Approximate values: calculated results with some random noise added.

Checked the approximate r²SCAN binding energy of the complex for (F_O–Si_Zr)⁻ formed from F_O⁺ + Si_Zr²⁻ (positive if bound) for the Si–F complex (Si_Zr–F_O) in m-zirconia (remark: some electrons of Si_Zr(-2) may be the host's own) and got 0.05 eV.
The three-dimensional diffusion barrier (upper limit) that approximate r²SCAN assigns to Co hopping between interstitial positions in β-gallium oxide (charge state +3) (remark: r2SCAN's barrier changed by -0.31 eV from the smaller supercell to the larger, so it may not be converged in the cell's size; At the highest saddle the closed shell isn't the lowest electronic state; If the spin changes on the way, to 4 unpaired electrons, the barrier in r2SCAN in the smaller cell could be as low as 1.05 eV; In r2SCAN, in the smaller cell, this record's own spin lies at only 0.96 eV at the highest saddle of the path with 4 unpaired electrons; If the spin changes on the way, to 2 unpaired electrons, the barrier in r2SCAN could be as low as 0.83 eV; If the spin changes on the way, to 2 unpaired electrons, the barrier in HSE06 could be as low as 0.78 eV; In r2SCAN, in the smaller cell, this record's own spin lies at only 0.80 eV at the highest saddle of the path with 2 unpaired electrons) is about 3.3 eV.
In approximate HSE, the binding energy of the complex for (N_O–V_Sn)³⁻ formed from N_O⁻ + V_Sn²⁻ (positive if bound) associated with the vacancy–N complex (V_Sn–N_O) in alpha-tin monoxide (P4/nmm) is about -1.25 eV.
As for the O–Mg complex (Oᵢ–Mg_Si) in beta-silicon nitride (remark: Mg_Si–O_i(0) can rearrange into a lower defect; Mg_Si–O_i can rearrange into a lower defect), the binding energy of the complex for neutral defects (positive if bound) with approximate HSE comes out at 1.10 eV.
With approximate r2SCAN+rVV10, the separation work for TaN(10-10) [P-6m2] covered by Ni₅Ge₃(100) is 2.57 J m-2.
System: Au hopping between interstitial positions in hexagonal lanthanum oxide (charge state +1); functional: approximate HSE; ΔEm for migration in the (0 0 1) plane: 0.7 eV.
Question: For Si in place of Al or Ga at the interface of AlN on GaN(0001) (2.85×10¹⁴ per cm²), what is the dopant energy on the Ga sublattice deep inside GaN, relative to the primary interface site in approximate HSE? Answer: -0.18 eV.
Result for the gallium dopant occupying germanium site 6, surrounded by 3 Ti, 1 Ge and 2 Si, in the film of an a-Ti₀.₃₃(Si,Ge)0.67-on-Si₀.₅Ge₀.₅ contact (sample 3), approximate r2SCAN (Ansatz, unrelaxed, k points: 2) level, shift in the Schottky barrier for electrons: about 0.02 eV.
With approximate HSE06 with spin–orbit coupling, the band offset CBM(second layer) − CBM(first layer) for In0.625Al0.375P/AlAs0.625P0.375 on GaAs(001) is about -0.1 eV.
Entry for Sn substituting for Ge in plane 1 at the interface of amorphous Ni₀.₅₀(Si,Ge)0.50 on Si₀.₅Ge₀.₅ (site 3, with 1 Ni, 1 Ge and 2 Si neighbors, sample 2): approximate r2SCAN (VASP, unrelaxed, k points: 2, spin orbit: False) dopant segregation energy referenced to the bulk = about -0.06 eV.
For the Schottky barrier Φn of IrGe on CdSe(0001) (remark: this method failed a lab check: a barrier's change between two contacts on one III–V crystal; this method failed a lab check: a barrier's change between two nitrides or other such compounds on Si or Ge), approximate r2SCAN with HSE06 band edges yields about 0.02 eV.
The entry for Hg-doped Pd at 450 K records the approximate r²SCAN strongest segregation energy as -0.28 eV.
